Learned estimates of DFT results for real and hypothetical materials

At the ML-r2SCAN level, Ba6InSi2 (Immm) shows an E_form of -0.37 eV atom⁻¹. According to ML-r2SCAN, a-Bi₂O₃-Nb₂O₅ (molar ratio 51:49) (remark: a learned potential made the glass) has a static dielectric constant ε0 of 28.4. According to ML-r2SCAN, a-Te₅₃Si₃₂Al₁₅ (remark: a learned potential made the glass) has a static dielectric constant ε0 of 11.2. According to ML-r2SCAN, averaged at 300 K, over all directions, MgZnS₂ (No. 33) has an avg. mh* of 1.50 m_e. According to ML-r2SCAN+rVV10, a-In₂O₃-GeO₂-SnO₂ (molar ratio 52.7:41.2:6.1) (remark: a learned potential made the glass) has a formation energy E_f of -1.78 eV atom⁻¹. At the ML-PBEsol + spin-orbit coupling level, La₈AuGa₂ (No. 12) shows an electron-phonon resistivity at 300 K of 191 micro-ohm cm. According to ML-r2SCAN with HSE06 band edges, a La-on-Ta antisite defect in LaTaO₄ (lanthanum tantalate) (No. 88) (remark: further charges may be stable) has a (0/-) thermodynamic transition level above the valence band edge of 1.37 eV. According to ML-r2SCAN+rVV10 with HSE06 band edges, monolayer TiS3 on Co(0001) (remark: this method failed a lab check) has an electron barrier height of 0.12 eV.